Surrogate-model predictions

crystal, space group, case, functional, neutral complex dissociation energy [eV]
zinc-blende GaSb, F-43m, Li on Ga's site next to Te on Sb's site, estimated HSE06, 1.56